Machine-learning estimates, not calculations

Calculations on Fd-3m LaRu2(111) on P-62m Pd2Si(11-21) with ML-r²SCAN+rVV10 yield a work per unit area to separate the interface into two free surfaces of 2.94 J m⁻².

Calculations on orthorhombic FeAl6(001) on orthorhombic MgTi2O5(001) with ML-r²SCAN+rVV10 (remark: this method failed a lab check: work of separation) yield a work per unit area to separate the interface into two free surfaces of 1.41 J m⁻².